Estimates, from a fitted model

Each compound, then its ML-estimated dielectric constant
Sr5Nb1.8P1.2TaO15 is 20.1
Ni3SrZn2Mo2S12 is 11.9
Co2MgMnNa2O7 is 9.9
TePd2Cl2O3 is 8.6
HoGaS3 is 12.7
Ba1.8NbNdO6Sr0.2 is 42.5
KNbN2 is 16.5
Mg3AlF9 is 5.5
Mg4YB3O10 is 8.9
La3Gd6Zr2Cl3O16 is 20.9
ErCa3InO6 is 16.3
Zn3Cr2Ge3O12 is 10.3
NaKCdF4 is 7.1
Na1.37Ag0.63MoO4 is 8.5
Ca4NdB3Se10 is 11.9
LuHCl4 is 5.5